Machine-learning estimates for possibly hypothetical materials (not simulated directly).

We ran ML-r²SCAN on K8Li8Mg7MoO16 [P1] and found that its ΔH_f is -2.1 eV atom⁻¹.
When Ac₁₅LuCu₁₆O₄₈ [R3] is calculated with ML-r2SCAN+U, the ΔH_f is -2.2 eV atom⁻¹.
When YZn₁₇Al [R3m] is calculated with ML-r²SCAN, the ΔH_f is -0.1 eV atom⁻¹.
When CaB2S4 [Pbcn] is calculated with ML-r²SCAN, the ΔH_f is -1.1 eV atom⁻¹.
When Hf₃GaCo₈Ni₂₃Ru [I4mm] is calculated with ML-r²SCAN, the ΔH_f is -0.1 eV atom⁻¹.
When Ge₃Se₇ [R3̄m] is calculated with ML-r2SCAN+rVV10, the ΔH_f is -0.1 eV atom⁻¹.
We ran ML-r2SCAN+rVV10 on Ce₄YScTl₆S₁₂ [R3̄m] and found that its ΔH_f is -1.7 eV atom⁻¹.
We ran ML-r²SCAN on RuFe6Ga2 [P-31m] and found that its ΔH_f is -0.1 eV atom⁻¹.